# ML estimates for known or invented materials

Ba<sub>2</sub>LaOsSe<sub>6</sub> in Fm-3m
functional: ML-HSE06
predicted E<sub>g</sub>: 0.36 eV

AgTeO4 in Pca21
functional: ML-HSE06
predicted E<sub>g</sub>: 1.55 eV